Within an ML model of the study of adsorption in HSE06+D4 (starting from r2SCAN's structures), the (112) surface of SrGa2Se4 [Fddd] is found to have a ΔE_ads(H2O) at the HSE06-D4 level of -1.08 eV.